{"formula": "VNi2Ga on Si(110), with segregated Au", "xc": "ML-r²SCAN with HSE06 band edges", "remark": "this method failed a lab check", "electron barrier [eV]": 0.5}
{"formula": "a-Bi21.8Pb14.1Al6.9O57.2", "xc": "ML-r²SCAN+rVV10", "remark": "a learned potential made the glass", "density [g/cm³]": 7.7}
{"formula": "amorphous Al67Ta17B16", "xc": "ML-r²SCAN", "remark": "a learned potential made the glass", "density [g/cm³]": 5.8}
{"formula": "a-Ge15.9Y11.6Si7.8O64.7", "xc": "ML-r²SCAN+rVV10", "remark": "a learned potential made the glass", "Young's modulus [GPa]": 82}
{"formula": "gallium-arsenic amorphous alloy (69 at.% Ga and 31 at.% As)", "xc": "ML-r²SCAN+D3", "remark": "a learned potential made the glass", "formation energy [eV/atom]": -0.4}
{"formula": "Ni3Sb/AlN(0001) contact", "xc": "ML-r²SCAN", "interface energy [J/m²]": 2.0}
{"formula": "Sr3GeS", "sg": "Pnma, #62", "case": "point defect V_{S}", "xc": "ML-DD-RSH-CAM", "remark": "further charges may be stable", "transition level above valence band (+1/0) [eV]": 0.7}
{"formula": "Pd3RuY2", "sg": "R-3m, #166", "case": "(01-18) slab", "xc": "ML-r²SCAN", "surface energy [J/m2]": 1.6}